Surrogate-model predictions

## WC-type zirconium monotelluride (10-11)/cubic titanium carbide (100) interface
surrogate r2SCAN+rVV10 results
work of separation W_sep: 1.99 J/m2

## cubic cobalt aluminide (100)/cubic gallium antimonide (110) interface
surrogate r2SCAN+rVV10 results
remark: this method failed a lab check: work of separation
work of separation W_sep: 3.28 J/m2